compound & space group & method & conduction-band effective mass [m₀] \\
\hline
CuSc7O12 & R-3 & ML-r²SCAN & 18.1 \\
Ge2 Hf3 O19 Sr9 & P4/nmm & ML-r²SCAN & 0.53 \\
Au1 O1 Sr1 & I4/mmm & ML-r²SCAN & 0.45 \\
At1 I3 O8 & P2$_1$/c & ML-r2SCAN+rVV10 & 1.08 \\
F4 Ga1 Sn1 & C2/c & ML-r2SCAN+U & 0.83 \\
Na2PdBr6 & P-31m & ML-r2SCAN+rVV10 & 2.73 \\
F8 Sn1 Zn2 & C2/m & ML-r2SCAN+U & 0.50 \\
MgCO$_3$·5H$_2$O & P1 & ML-r2SCAN+rVV10 & 0.61 \\